Approximate values from a learned model for known or invented materials

Calculations on double-layer SeO2 with ML-r2SCAN+rVV10 (remark: this method failed a lab check) yield a separation energy per unit area of 0.340 J/m2.

Calculations on bilayer FeS with ML-r2SCAN+rVV10 (remark: this method failed a lab check) yield a separation energy per unit area of 0.329 J/m2.

With ML-r2SCAN+rVV10, we obtain for double-layer Ta2NbS2 (remark: this method failed a lab check) a separation energy per unit area of 0.492 J/m2.

Calculations on double-layer MgGa2Se4 with ML-r2SCAN+rVV10 (remark: this method failed a lab check) yield a separation energy per unit area of 0.246 J/m2.

Calculations on double-layer TiTaTe4 with ML-r2SCAN+rVV10 (remark: this method failed a lab check) yield a separation energy per unit area of 0.362 J/m2.

Calculations on double-layer ZnTeO3(H2O) with ML-r2SCAN+rVV10 (remark: this method failed a lab check) yield a separation energy per unit area of 0.382 J/m2.

With ML-r2SCAN+rVV10, we obtain for double-layer Ti2PTe2 (remark: this method failed a lab check) a separation energy per unit area of 0.371 J/m2.

With ML-r2SCAN+rVV10, we obtain for double-layer SrFI (remark: this method failed a lab check) a separation energy per unit area of 0.246 J/m2.

Calculations on double-layer Pt2SbTe2 with ML-r2SCAN+rVV10 (remark: this method failed a lab check) yield a separation energy per unit area of 0.559 J/m2.

With ML-r2SCAN+rVV10, we obtain for bilayer Td-ZrTe2 (remark: this method failed a lab check) a separation energy per unit area of 0.323 J/m2.

Calculations on double-layer BaPSe3 with ML-r2SCAN+rVV10 (remark: this method failed a lab check) yield a separation energy per unit area of 0.252 J/m2.

With ML-r2SCAN+rVV10, we obtain for double-layer MnAsS3 (remark: this method failed a lab check) a separation energy per unit area of 0.275 J/m2.